Predictions of a model fitted to DFT for real and hypothetical materials:

Pnma antimony selenide (100)/F-43m ZrCoBi(100) junction, fit 2 | ML-r²SCAN+rVV10 with HSE06 band edges | valence band offset (film relative to the substrate) -0.3 eV
R-3m NaYS2(0001) on F-43m ZnSe(110) | ML-r²SCAN+rVV10 with HSE06 band edges | valence band offset (film relative to the substrate) 1.6 eV
Pm-3m lanthanum aluminate (100)/Ia-3 holmium oxide (100) junction | ML-r²SCAN+rVV10 with HSE06 band edges (remark: 4f levels left out) | valence band offset (film relative to the substrate) 0.3 eV
R-3m Sr3P2O8(0001)/R-3m uranyl fluoride (0001) junction | ML-r²SCAN+rVV10 with HSE06 band edges | valence band offset (film relative to the substrate) 2.5 eV
Fd-3m carbon(110)/Fm-3m rubidium sulfide (110) junction | ML-r²SCAN+rVV10 with HSE06 band edges | valence band offset (film relative to the substrate) 0.0 eV
I-42d silver aluminum selenide (101)/Pm-3m rubidium auride (110) junction | ML-r²SCAN+rVV10 with HSE06 band edges | valence band offset (film relative to the substrate) -1.3 eV
Cmc21 potassium triselenide (010)/I4/mmm Ca4Sb2O(001) junction | ML-r²SCAN+rVV10 with HSE06 band edges | valence band offset (film relative to the substrate) -1.3 eV
I4/mmm bismuth oxytelluride (103)/P63mc zinc oxide (11-20) junction, fit 2 | ML-r²SCAN+rVV10 with HSE06 band edges | valence band offset (film relative to the substrate) 2.0 eV